Estimates from a network trained on simulations for known or invented materials (not first-principles results).

| Formula | Space group | System | Theory | Remark | Result |
|---|---|---|---|---|---|
| (Bi2O3)0.623(Nb2O5)0.179(Ta2O5)0.085(TiO2)0.113 glass | - | - | ML-r²SCAN+rVV10 | a learned potential made the glass | ρ 7.6 g/cc |
| I4/mcm Ni2B(101) on R-3m TlBiS2(0001) | - | - | ML-r²SCAN+rVV10 | this method failed a lab check | work of interfacial separation 1.3 J/m2 |
| monoclinic Sr4Ga2O7 | P2_1/c | vacancy on the Ga sublattice (VGa) | ML-r²SCAN with HSE06 band edges | further charges may be stable | (+/0) CTL above the VBM 1.6 eV |
| In0.9375Ga0.0625As/GaAs interface, strained to GaAs (001) | - | - | ML-HSE06 + SOC | this method failed a lab check | conduction band offset Ec(GaAs) − Ec(In0.9375Ga0.0625As) 0.6 eV |
| (Al2O3)0.398(Ta2O5)0.228(HfO2)0.374 glass | - | - | ML-r²SCAN+rVV10 | a learned potential made the glass | ρ 6.5 g/cc |
| Ba3LaZr2Al32 | Cm | - | ML-r²SCAN | - | E_f -0.2 eV per atom |
| Ga14Sb36S50 glass (at.%) | - | - | ML-HSE06 | a learned potential made the glass | predicted electronic gap not counting tail states 1.9 eV |
| VIr3 on a Ga2AsSb (110) substrate | - | - | ML-r²SCAN with HSE06 band edges | this method failed a lab check | electron Schottky barrier 0.1 eV |